Machine-learning estimates, not calculations

formula & system & functional & remark & result \\
\hline
zinc telluride & W–vacancy pair moving on the Zn sublattice, charge state -2 & ML-predicted r²SCAN & - & migration barrier 1.66 eV \\
anatase titanium dioxide & complex formed by Sr on the Ti site and Be on the Ti site (SrTi–BeTi) & ML-HSE06 & shallow levels aren't counted & trap level Et − Ev (0/2-) 1.35 eV \\